Estimated by a model fitted to DFT

## Tl(0001) on Si-ended CoSi(111) (FeSi structure)
surrogate r2SCAN+rVV10 results
remark: this method has passed no lab check, and failed one on pairs that react
work of separation: 1.7 J/m²

## Fm-3m YSb(100) on P4/mbm Nb3Si2(100)
surrogate r2SCAN+rVV10 results
work of separation: 1.9 J/m²

## P4/nmm Bi2OS2(001) on Pnnm InS(100)
surrogate r2SCAN+rVV10 results
work of separation: 0.3 J/m²

## hexagonal Mg(0001) on a cubic Cu3Au(110) substrate
surrogate r2SCAN+rVV10 results
work of separation: 2.3 J/m²

## Mg(0001) on Al2O3(11−20) (corundum structure)
surrogate r2SCAN+rVV10 results
remark: this method failed a lab check: a work of adhesion's change between two substrates
work of separation: 1.1 J/m²

## Mg(0001)/zinc blende-structured BN(110) stack
surrogate r2SCAN+rVV10 results
remark: this method failed its lab check
work of separation: 0.8 J/m²

## Pna21 BeSiN2(100) on R-3m RbNdSe2(0001)
surrogate r2SCAN+rVV10 results
work of separation: 0.4 J/m²

## cubic ScAs(100) on a cubic ScB12(110) substrate
surrogate r2SCAN+rVV10 results
work of separation: 2.1 J/m²

## orthorhombic Y3Ge5(010) on a hexagonal WS2(0001) substrate
surrogate r2SCAN+rVV10 results
remark: this method failed a lab check: work of separation
work of separation: 0.5 J/m²

## I4/mcm Pt3Ge(101) on P-6m2 WN(10-10)
surrogate r2SCAN+rVV10 results
work of separation: 1.5 J/m²

## CuZn(110) on YSi(010) (CrB structure)
surrogate r2SCAN+rVV10 results
remark: this method has passed no lab check, and failed one on pairs that react
work of separation: 2.2 J/m²

## R-3c Ba3W2O9(11-20) on P42/mnm ZnF2(101)
surrogate r2SCAN+rVV10 results
work of separation: 0.8 J/m²

## tetragonal Hf2Ge(101) on an orthorhombic IrSi(101) substrate
surrogate r2SCAN+rVV10 results
work of separation: 3.5 J/m²

## hexagonal Ru(10-10) on an orthorhombic YSi(010) substrate
surrogate r2SCAN+rVV10 results
work of separation: 4.2 J/m²

## Fm-3m Th(100) on Fd-3m C(110)
surrogate r2SCAN+rVV10 results
remark: this method failed a lab check: work of separation
work of separation: 4.7 J/m²

## cubic CsBr(100) on a rock-salt KF(100) substrate
surrogate r2SCAN+rVV10 results
work of separation: 0.1 J/m²

## tetragonal FeNi(100) on a tetragonal AgInSe2(110) substrate
surrogate r2SCAN+rVV10 results
remark: this method failed a lab check: work of separation
work of separation: 1.8 J/m²

## monoclinic Ni3Sn4(100) on an antifluorite Ir2P(100) substrate
surrogate r2SCAN+rVV10 results
work of separation: 3.9 J/m²

## cubic TiC(100) on a CrB-type TaB(001) substrate
surrogate r2SCAN+rVV10 results
work of separation: 3.7 J/m²

## hexagonal ZrB2(11-20) on a cubic YbHg(110) substrate
surrogate r2SCAN+rVV10 results
work of separation: 2.4 J/m²

## Be(0001)/α-silicon nitride-structured Si3N4(10−10) stack
surrogate r2SCAN+rVV10 results
remark: this method failed its lab check
work of separation: 2.4 J/m²

## cubic ScPd3(100) on a TaN(10-10) [P-62m] substrate
surrogate r2SCAN+rVV10 results
work of separation: 3.7 J/m²

## tetragonal Ir3Si(001) on an orthorhombic GeAsSe(001) substrate
surrogate r2SCAN+rVV10 results
remark: this method failed a lab check: work of separation
work of separation: 2.1 J/m²

## Fm-3m NiO(100) on I-42d CdGeAs2(100)
surrogate r2SCAN+rVV10 results
work of separation: 0.9 J/m²